crystal, method, remark, effective work function [eV]
BaPt gate on a-ZrO2, ML-r2SCAN meta-GGA, a learned potential made the glass; this method failed a lab check, 3.57
AuAl gate on a-ZrO2, ML-r2SCAN meta-GGA, a learned potential made the glass; this method failed a lab check, 3.82
V3Al gate on a-Al2O3, ML-r2SCAN meta-GGA, a learned potential made the glass; this method failed a lab check, 3.83
crystalline AlW on amorphous Al2O3, ML-r2SCAN meta-GGA, a learned potential made the glass; this method failed a lab check, 3.88
Ir3W gate on a-HfO2, ML-r2SCAN meta-GGA, a learned potential made the glass; this method failed a lab check, 4.53
TiPb gate on a-HfO2, ML-r2SCAN meta-GGA, a learned potential made the glass; this method failed a lab check, 3.76
Pb3Pt gate on a-SiO2, ML-r2SCAN meta-GGA, a learned potential made the glass; this method failed a lab check, 3.84
NiZn on amorphous HfO2, ML-r2SCAN meta-GGA, a learned potential made the glass; this method failed a lab check, 3.85
"BaNb gate on a-ZrO2, interfacial oxygen 2 nm⁻²", ML-r2SCAN meta-GGA, a learned potential made the glass; this method failed a lab check, 3.45
LaSn gate on a-Al2O3, ML-r2SCAN meta-GGA, a learned potential made the glass; this method failed a lab check, 3.41
"Cd3Si gate on a-ZrO2, interfacial oxygen 4.5 nm⁻²", ML-r2SCAN meta-GGA, a learned potential made the glass; this method failed a lab check, 4.39
"Rh3Zn gate on a-Al2O3, interfacial oxygen 2 nm⁻²", ML-r2SCAN meta-GGA, a learned potential made the glass; this method failed a lab check, 5.10
largely disordered W3Ba on amorphous HfSiO4, ML-r2SCAN meta-GGA, a learned potential made the glass; this method failed a lab check, 3.56
crystalline V3TaN4 gate on a-Al2O3, ML-r2SCAN meta-GGA, a learned potential made the glass; this method failed a lab check, 3.53
Mg3Mo gate on a-Al2O3, ML-r2SCAN meta-GGA, a learned potential made the glass; this method failed a lab check, 3.41
crystalline Ti3Hf gate on a-ZrO2, ML-r2SCAN meta-GGA, a learned potential made the glass; this method failed a lab check, 3.55
Rh3Sr gate on a-ZrO2, ML-r2SCAN meta-GGA, a learned potential made the glass; this method failed a lab check, 3.75
Ta3Ni gate on a-HfO2, ML-r2SCAN meta-GGA, a learned potential made the glass; this method failed a lab check, 3.78
AlCd gate on a-HfO2, ML-r2SCAN meta-GGA, a learned potential made the glass; this method failed a lab check, 3.47
Rh3Au gate on a-ZrO2, ML-r2SCAN meta-GGA, a learned potential made the glass; this method failed a lab check, 4.81
"Mo3Rh gate on a-ZrO2, interfacial oxygen 4.5 nm⁻²", ML-r2SCAN meta-GGA, a learned potential made the glass; this method failed a lab check, 4.41
crystalline UTi on amorphous HfO2, ML-r2SCAN meta-GGA, a learned potential made the glass; this method failed a lab check, 3.61
crystalline NbAlN2 gate on a-HfO2, ML-r2SCAN meta-GGA, a learned potential made the glass; this method failed a lab check, 3.92
crystalline Ru3Zr on amorphous HfO2, ML-r2SCAN meta-GGA, a learned potential made the glass; this method failed a lab check, 4.12
Ag3Os gate on a-SiO2, ML-r2SCAN meta-GGA, a learned potential made the glass; this method failed a lab check, 3.98
"Ba3Al gate on a-Al2O3, interfacial oxygen 4.5 nm⁻²", ML-r2SCAN meta-GGA, a learned potential made the glass; this method failed a lab check, 3.07
"crystalline AgV gate on a-HfO2, interfacial oxygen 2 nm⁻²", ML-r2SCAN meta-GGA, a learned potential made the glass; this method failed a lab check, 4.01
BiCa on amorphous SiO2, ML-r2SCAN meta-GGA, a learned potential made the glass; this method failed a lab check, 3.26
"NiZr gate on a-Al2O3, interfacial oxygen 2 nm⁻²", ML-r2SCAN meta-GGA, a learned potential made the glass; this method failed a lab check, 3.75
RuMg gate on a-ZrO2, ML-r2SCAN meta-GGA, a learned potential made the glass; this method failed a lab check, 3.57
Mn3Cr on amorphous Al2O3, ML-r2SCAN meta-GGA, a learned potential made the glass; this method failed a lab check, 4.19
Tl3W gate on a-Al2O3, ML-r2SCAN meta-GGA, a learned potential made the glass; this method failed a lab check, 3.84